* GaLa4TeO2 in No. 10: ML-r2SCAN+rVV10 unscreened plasma frequency 2.5 eV
* strontium ruthenium palladium nitride Sr2RuPdN in No. 123: ML-r2SCAN unscreened plasma frequency 4.5 eV
* MoAu6Cu5 intermetallic in No. 65: ML-r2SCAN unscreened plasma frequency 4.2 eV
* V3B18Mo4Ru2 in No. 63: ML-r2SCAN unscreened plasma frequency 3.4 eV
* La4Zn3Ga2Cu8Ge3 in Cmm2: ML-r2SCAN unscreened plasma frequency 3.8 eV
* Li3Sc5Se8 in R-3m: ML-r2SCAN+rVV10 unscreened plasma frequency 3.3 eV
* Cr2Nb2MnSc3Y in No. 164: ML-r2SCAN unscreened plasma frequency 2.1 eV
* HfZn8 intermetallic in No. 139: ML-r2SCAN unscreened plasma frequency 5.6 eV
* Hg2AlBi intermetallic in No. 87: ML-r2SCAN unscreened plasma frequency 6.1 eV
* strontium nitride SrN4 in No. 2: ML-r2SCAN unscreened plasma frequency 2.7 eV
* Ga2Ti2NbSe6 in R32: ML-r2SCAN unscreened plasma frequency 1.8 eV
* YAg6Zn2 intermetallic in No. 123: ML-r2SCAN unscreened plasma frequency 5.9 eV
* SrZn2Ru intermetallic in No. 62: ML-r2SCAN unscreened plasma frequency 2.7 eV
* scandium antimonide Sc2Sb in No. 62: ML-r2SCAN unscreened plasma frequency 1.9 eV
* Y2Sb in P4/nmm: ML-r2SCAN unscreened plasma frequency 2.8 eV
* V4PdRh5 intermetallic in No. 31: ML-r2SCAN unscreened plasma frequency 2.7 eV